Surrogate-model predictions

HfO2 in Pca21, vacancy left by a missing O atom directly beside the N-on-O substitution by surrogate HSE06 → complex binding energy, N_O(+3) + v_O(+2) → N_O–v_O(+5) -0.38 eV